# Values estimated by a neural network for real and hypothetical materials

ML-r²SCAN+rVV10 predicts that Cu(111) in contact with TiSi2(010) (C49 type) (remark: this method failed a lab check) has a work of separation (WoS) of 3.05 J/m^2.
ML-r²SCAN+rVV10 predicts that SnGaZnP3 (C222_1) (temperature: 300) has a directionally averaged lattice thermal conductivity κl at room temperature for a monoisotopic composition (Peierls–Boltzmann equation, r2SCAN) of 47 W m⁻¹ K⁻¹.
ML-r²SCAN+rVV10 gives a cubic HoTe(100)/cubic ZnS(110) junction (remark: this method failed a lab check) a work of interfacial separation of 0.62 J/m^2.
ML-r²SCAN with hybrid band edges gives the interface between a-Mg0.7Al0.3O1.15 and InP (remark: a learned potential made the glass; this method failed a lab check) an electron barrier height of 2.31 eV.
ML-r²SCAN+rVV10 with HSE06 band edges predicts that monolayer GeS on AuAl2(111) (remark: this method failed a lab check) has an electron Schottky barrier of 0.96 eV.
ML-DFT (r2SCAN) predicts that TlAg2Pd6 (Immm) has an unscreened plasma frequency of 4.13 eV.
ML-r²SCAN+rVV10 gives a-Si-N (41 at.% N, balance Si, density 2.272 g/cm³) (remark: a learned potential made the glass) a ΔEf of -0.57 eV/atom.
ML-HSE06+SOC gives the junction between InAlP (31.25% In) and GaAsSb (81.25% Sb), strained to Al0.9375Ga0.0625As (001) (remark: this method failed a lab check) a conduction band offset of GaAs0.1875Sb0.8125 with respect to In0.3125Al0.6875P of 0.20 eV.